According to ML-DFT (r2SCAN), Sn3Nb4NaSe4 [Cmc21, no. 36] has a transverse wave speed cT of 2.3 km s⁻¹. According to ML-DFT (r2SCAN), Hf6Co5O [C2/m] has a transverse wave speed cT of 2.4 km s⁻¹. At the ML-DFT (r2SCAN) level, Sr2Ge2Ti7 [C2/m, no. 12] shows a transverse wave speed cT of 2.9 km s⁻¹. According to ML-DFT (r2SCAN), IrBa3SrO6 [R-3c, no. 167] has a transverse wave speed cT of 2.5 km s⁻¹. According to ML-DFT (r2SCAN), Rh3Zn2Ge [Cmmm] has a transverse wave speed cT of 2.9 km s⁻¹. According to ML-r2SCAN+rVV10, S28H16Cu2F8N2O10 [P-1, no. 2] has a transverse wave speed cT of 1.7 km s⁻¹. According to ML-DFT (r2SCAN), NiLa2RhO6 [P21/c] has a transverse wave speed cT of 2.9 km s⁻¹. At the ML-DFT (r2SCAN) level, strontium tetraborate [Cmcm, no. 63] shows a transverse wave speed cT of 5.8 km s⁻¹. According to ML-DFT (r2SCAN), Cu9B9S16 [P-42m] has a transverse wave speed cT of 3.9 km s⁻¹. At the ML-DFT (r2SCAN) level, Lu2SiAl2O8 [Pbcn, no. 60] shows a transverse wave speed cT of 3.6 km s⁻¹. According to ML-r2SCAN+rVV10, C16H16CaO5Se [Cmc21, no. 36] has a transverse wave speed cT of 1.8 km s⁻¹. According to ML-r2SCAN+rVV10, TlLuP2Se6 [P-1] has a transverse wave speed cT of 1.6 km s⁻¹. According to ML-DFT (r2SCAN), Hf5TmN6 [C2/m, no. 12] has a transverse wave speed cT of 3.5 km s⁻¹. At the ML-DFT (r2SCAN) level, YPd2La5 [I4/mcm, no. 140] shows a transverse wave speed cT of 1.3 km s⁻¹. According to ML-DFT (r2SCAN), Au5YCa4 [P4/mmm, no. 123] has a transverse wave speed cT of 1.7 km s⁻¹. According to ML-r2SCAN+rVV10, ZnMgTe2 [Pmc21, no. 26] has a transverse wave speed cT of 1.9 km s⁻¹. According to ML-DFT (r2SCAN), B2CuSrAs2O2 [P-4m2] has a transverse wave speed cT of 3.0 km s⁻¹. According to ML-DFT (r2SCAN), Pd6Ir5NiFe3Ca6 [P4mm, no. 99] has a transverse wave speed cT of 2.2 km s⁻¹. According to ML-r2SCAN+rVV10, Pt4CuZn3Y8 [Pbcm, no. 57] has a transverse wave speed cT of 2.0 km s⁻¹. According to ML-DFT (r2SCAN), RhNi4Au [Amm2, no. 38] has a transverse wave speed cT of 2.5 km s⁻¹. According to ML-DFT (r2SCAN), HfTi2NbCr8 [P-1] has a transverse wave speed cT of 3.1 km s⁻¹. At the ML-DFT (r2SCAN) level, MnSi2Se4 [Pbam] shows a transverse wave speed cT of 1.9 km s⁻¹. At the ML-DFT (r2SCAN) level, FeTi15Y2O18 [C2/m, no. 12] shows a transverse wave speed cT of 4.5 km s⁻¹. At the ML-DFT (r2SCAN) level, SnSbO3 [P1, no. 1] shows a transverse wave speed cT of 2.0 km s⁻¹.